Rough figures, taken from calculations and perturbed at random

1. diamond cubic Si, Sb_Si-Ni_i pair: approximate HSE06 reaction energy gain for Sb_Si(+1) + Ni_i(0) → Sb_Si–Ni_i(+1) -0.03 eV
2. 4H-SiC, interstitial H atom paired with the P-on-C substitution at nearest-neighbour distance: approximate HSE06 energy lowering upon pairing, P_C(+1) + H_i(+1) → P_C–H_i(+2) -0.24 eV